a (110)-oriented tetragonal Pt$_{8}$CrO$_{4}$(SO$_{4}$)$_{7}$ surface (P$\bar{4}$, #81) was studied in ML-RPBE, where its RPBE adsorption energy of N equals 0.89 eV.
Within ML-r²SCAN+rVV10, silicon boron magnesium zirconium oxide glass (Si$_{0.43}$B$_{0.32}$Mg$_{0.14}$Zr$_{0.11}$O$_{1.7}$) (remark: a learned potential made the glass) is found to have an elastic modulus of 62 GPa.
the InAlP (In content 56.25%)/GaAsP (P content 18.75%) interface, (001) orientation, at the in-plane lattice constant of GaAs was studied in ML-HSE06 with spin–orbit coupling (remark: this method failed a lab check), where its conduction band discontinuity ΔE$_{c}$ (positive if higher in GaAs$_{0.8125}$P$_{0.1875}$) equals -0.10 eV.
Within ML-r²SCAN+rVV10, triclinic Mg$_{8}$Cd$_{7}$WTe$_{8}$Pt$_{8}$ (P1, #1) is found to have a formation energy per atom of -0.55 eV atom⁻¹.
a (10$\bar{2}$)-oriented monoclinic AgBiMnSO$_{6}$ surface (P2$_{1}$, #4) was studied in ML-r²SCAN, where its surface energy γ equals 0.49 J m-2.
NbGe$_{2}$(0001) [P6$_{2}$22] on Ge(100) [Fd$\bar{3}$m] was studied in ML-r²SCAN+rVV10 (remark: this method failed a lab check), where its work of separation per unit area equals 2.07 J m-2.
Fm-3m Li2O(111) on P21/c TaON(100) was studied in ML-r²SCAN+rVV10 (remark: this method failed a lab check), where its work of separation per unit area equals 0.76 J m-2.
Within ML-HSE06, Al9Si2O16(BO3) (Cm) is found to have a predicted band gap of 6.35 eV.
a (120)-oriented orthorhombic SrRhBi$_{3}$ surface (Pmn2$_{1}$, #31) was studied in ML-r²SCAN+rVV10, where its surface energy γ equals 0.67 J m-2.
Within ML-r²SCAN, the (110) surface of Ag7Mg (Fm-3m) is found to have a WF of 4.14 eV.
Within ML-r²SCAN, a neutral vacant mercury site (Va$_{Hg}$) in tetragonal Pd$_{2}$AuHg (I4/mmm, #139) (under mercury-rich conditions) is found to have a ΔE$_{f}$ of 1.71 eV.
Within ML-r²SCAN, TaRuRh2 (P-1) is found to have a Drude plasma energy ħΩ_p of 4.66 eV.